Fm-3m HfO2(110) on Pm-3m Ca3SnO(110) by ML-r2SCAN+rVV10 with HSE06 band edges → valence offset (film less substrate) -5.14 eV
orthorhombic Rb2Se3(110) grown on cubic Si(111), fit 2 by ML-r2SCAN+rVV10 with HSE06 band edges → valence offset (film less substrate) -0.56 eV
rhombohedral KLaTe2(01-12) grown on orthorhombic RuAs2(010) by ML-r2SCAN+rVV10 with HSE06 band edges → valence offset (film less substrate) -0.07 eV
cubic SrF2(110) grown on orthorhombic ScAlN2(110) [wurtzite (10-10)] by ML-r2SCAN+rVV10 with HSE06 band edges → valence offset (film less substrate) -4.75 eV
orthorhombic Na2PtO2(001) grown on NaCl-type KI(110) by ML-r2SCAN+rVV10 with HSE06 band edges → valence offset (film less substrate) 1.92 eV
P-3m1 La2O3(0001) on Fd-3m Si(111), fit 3 by ML-r2SCAN+rVV10 with HSE06 band edges → valence offset (film less substrate) -3.07 eV
cubic ZnSe(110) grown on monoclinic SrGeO3(100) by ML-r2SCAN+rVV10 with HSE06 band edges → valence offset (film less substrate) 2.36 eV
rhombohedral CdCl2(0001) grown on cubic SrN2O6(110) by ML-r2SCAN+rVV10 with HSE06 band edges → valence offset (film less substrate) 0.44 eV
Fm-3m MgSe(100) on P21/m HfSe3(001) by ML-r2SCAN+rVV10 with HSE06 band edges → valence offset (film less substrate) 0.29 eV
rhombohedral Bi2Te2S(0001) grown on trigonal PtS2(0001) by ML-r2SCAN+rVV10 with HSE06 band edges → valence offset (film less substrate) 0.35 eV
cubic BAs(100) grown on cubic Ge(110), fit 4 by ML-r2SCAN+rVV10 with HSE06 band edges → valence offset (film less substrate) -0.26 eV
I4mm BaSrTi2O6(100) [perovskite (110)] on R-3m RbDyO2(10-14), fit 2 by ML-r2SCAN+rVV10 with HSE06 band edges (remark: 4f levels left out) → valence offset (film less substrate) -0.50 eV
brownmillerite Ca2Al2O5(010) grown on rhombohedral NaNO3(0001) by ML-r2SCAN+rVV10 with HSE06 band edges → valence offset (film less substrate) 1.86 eV
tetragonal GeO2(100) grown on orthorhombic Zn2SnO4(001) [spinel (100)] by ML-r2SCAN+rVV10 with HSE06 band edges → valence offset (film less substrate) -1.57 eV
cubic SrF2(111) grown on cubic CaS(100) by ML-r2SCAN+rVV10 with HSE06 band edges → valence offset (film less substrate) -4.59 eV
cubic NaBr(110) grown on cubic Si(110) by ML-r2SCAN+rVV10 with HSE06 band edges → valence offset (film less substrate) -3.28 eV